Formula	Functional	Remark	Barrier height ΦBn [eV]
GaN(10-10) with a Hf3Ge2 overlayer	ML-r²SCAN with HSE06 band edges	this method failed a lab check	0.66
6H-SiC(000-1) with a Sc3CoC4 overlayer	ML-r²SCAN with HSE06 band edges	this method failed a lab check	0.81
Ni4B3 on Cd2SeTe(001)	ML-r²SCAN with HSE06 band edges	this method failed a lab check	0.08
PtTe2 on Ga2AsSb(001)	ML-r²SCAN with HSE06 band edges	this method failed a lab check	0.32
Ga2AsSb(001) with a ZrC overlayer	ML-r²SCAN with HSE06 band edges	this method failed a lab check	-0.02
Ga2AsP(110) with a RhTe overlayer	ML-r²SCAN with HSE06 band edges	this method failed a lab check	1.17
Si(001) with a TiSe overlayer, with S segregation	ML-r²SCAN with HSE06 band edges	this method failed a lab check	0.49
GaN(000-1) with a ScPd3 overlayer	ML-r²SCAN with HSE06 band edges	this method failed a lab check	0.44
c-BN(001) with a LaZn5 overlayer	ML-r²SCAN with HSE06 band edges	this method failed a lab check	3.31
4H-SiC(000-1) with a RuO2 overlayer	ML-r²SCAN with HSE06 band edges	this method failed a lab check	1.96
diamond(001) with a MoN overlayer	ML-r²SCAN with HSE06 band edges	this method failed a lab check	4.13
ZnS(110) with a TaB2 overlayer	ML-r²SCAN with HSE06 band edges	this method failed a lab check	1.26
AlGaN2(10-10) with a V2C overlayer	ML-r²SCAN with HSE06 band edges	this method failed a lab check	1.50
AlAs(001) with a Ni2In overlayer	ML-r²SCAN with HSE06 band edges	this method failed a lab check	0.93
ZnS(001) with a RuZn3 overlayer	ML-r²SCAN with HSE06 band edges	this method failed a lab check	1.36
β-Ga2O3(-201) with a NiSi2 overlayer	ML-r²SCAN with HSE06 band edges	this method failed a lab check	-0.06
AlGaN2(0001) with a TaPt2 overlayer	ML-r²SCAN with HSE06 band edges	this method failed a lab check	1.54
InGaP2(110) with a Ti3Pt5 overlayer	ML-r²SCAN with HSE06 band edges	this method failed a lab check	0.77
AlGaN2(0001) with a Zr3Si2 overlayer	ML-r²SCAN with HSE06 band edges	this method failed a lab check	0.79
β-Ga2O3(001) with an Au2Pb overlayer	ML-r²SCAN with HSE06 band edges	this method failed a lab check	1.02
PtSi on 6H-SiC(000-1)	ML-r²SCAN with HSE06 band edges	this method failed a lab check	1.24
Ge(001) with a Mo3Ga overlayer	ML-r²SCAN with HSE06 band edges	this method failed a lab check	0.57
InGaAs2(110) with a PdSb overlayer	ML-r²SCAN with HSE06 band edges	this method failed a lab check	0.06
c-BN(110) with a Pt3Te4 overlayer	ML-r²SCAN with HSE06 band edges	this method failed a lab check	2.67
Ge(110) with a Cu overlayer	ML-r²SCAN with HSE06 band edges	this method failed a lab check	0.52
Ge(001) with a RuAl overlayer	ML-r²SCAN with HSE06 band edges	this method failed a lab check	0.65
AlGaN2(000-1) with a ZrGa overlayer	ML-r²SCAN with HSE06 band edges	this method failed a lab check	2.02
InAlP2(001) with a TiZn3 overlayer	ML-r²SCAN with HSE06 band edges	this method failed a lab check	0.99
c-BN(110) with a Ta2Si overlayer	ML-r²SCAN with HSE06 band edges	this method failed a lab check	3.06
Si(001) with an Y2Au overlayer	ML-r²SCAN with HSE06 band edges	this method failed a lab check	0.07
InGaP2(110) with a LaGa2 overlayer	ML-r²SCAN with HSE06 band edges	this method failed a lab check	0.74
6H-SiC(0001) with a FeNi3 overlayer	ML-r²SCAN with HSE06 band edges	this method failed a lab check	1.36